Crystal & Symmetry & Theory & Electrical resistivity at 300 K [μΩ·cm] \\
\hline
Tb$_5$Zn$_4$Tl & R$\bar{3}$m, #166 & ML-r2SCAN & 65 \\
Cr$_3$RhAs$_4$ & Cmmm, #65 & ML-r2SCAN & 47 \\
NbNi$_2$Te$_2$ & Pnma, #62 & ML-r2SCAN & 68 \\
MgNi$_3$B$_2$ & Cccm, #66 & ML-r2SCAN & 23.7 \\
SbAg2 & Pnma & ML-r2SCAN & 30.2 \\
ZrAl$_4$TlCo$_2$Pt$_2$ & P4mm, #99 & ML-PBEsol+SOC & 19.3 \\
Pt$_2$As$_3$ & C2/m, #12 & ML-r2SCAN & 34.5 \\
BaLa$_3$Sb$_2$ & P4/nmm, #129 & ML-r2SCAN & 81 \\